Rough figures, taken from calculations and perturbed at random.

Our approximate HSE06 estimate of the complex binding energy (positive if bound) for Fermi level at the conduction band minimum for carbon at the oxygen position complexed with fluorine at the oxygen position (C(O)–F(O)) in bixbyite In2O3 is about 0.18 eV.
For oxygen at the phosphorus position complexed with sulfur at the phosphorus position (O(P)–S(P)) in zincblende GaP (remark: the host may rearrange around O_P–S_P(0)), approximate HSE06 gives the complex binding energy (positive if bound) for Fermi level in the middle of the gap as 0.12 eV.
The entry for sample 1 of the contact of amorphous Pt0.50Si0.50 on silicon with Si replaced by In at plane 4, site 1 (4 Si neighbours) records the approximate r2SCAN (VASP, relaxed, k points: 4, spin orbit: False) electron injection barrier shift as -0.07 eV.
For magnesium at the aluminum position complexed with an aluminum vacancy defect (Mg(Al)–Vac(Al)) in rhombohedral perovskite LaAlO3 (remark: the host may rearrange around Mg_Al–v_Al(0)), we find the approximate HSE06 metastable trap depth Ec − Et (0/1-) to be about 3.86 eV.
In the approximate r2SCAN+rVV10 with HSE06 band edges description of monolayer Mo0.25W0.75Te2 stacked on monolayer PtTeS (remark: unreliable, as it has next to no gap; this method failed a lab check: barrier for holes), the barrier height for holes going from PtTeS to Mo0.25W0.75Te2 is -1.22 eV.
